Wherever a method is named below, the value is a machine-learned estimate of what it would give, not a calculation or measurement. Some random noise has been added.

ML-r2SCAN impurity-modified work of separation for an interface holding F at an areal density of 8.3 nm^-2 between Tl(0001) and SiO2(001) (α-cristobalite structure) (remark: not checked against measurements): 1.5 J/m2.
Property: relaxed work of adhesion; system: a film of Au(001) on rock salt-type TiN(001) with Cl at an areal density of 7.5 nm^-2 at the interface (remark: not checked against measurements); ML-r2SCAN value: about 0.0 J/m².
As for S occupying one Si site at the interface that Si(110) forms with Hf2Cu (relaxed from COD 1524980) (remark: an idealized interface), the dopant segregation energy (best interface site relative to the semiconductor interior, negative if the interface is preferred) with ML-r2SCAN comes out at -3.2 eV.
The entry for an overlayer of Ni(001) on X2 oxyorthosilicate-type Y2SiO5(001) with an amount of F equivalent to 0.62 ML at the buried interface (remark: not checked against measurements) records the ML-r2SCAN relaxed work of separation as 1.0 J/m2.
ML-r2SCAN | Zr at an interstitial site where YGa6 meets Si(001) (remark: an idealized interface) | interfacial segregation energy (energy at the preferred interface site, taking the semiconductor interior as zero) | -2.01 eV
For interstitial Fe bound to the dopant-decorated vacancy Bi2V in silicon, the capture energy (drop in energy on adding one neutral interstitial to the neutral cluster) at the ML-HSE06 level of theory is 1.94 eV.
The ML-HSE06 functional places the defect binding energy (pair and separate parts all uncharged, positive means bound) for an extra F atom between lattice sites with Cl occupying one O site as its nearest neighbour in α-Al2O3 at about 4.69 eV.
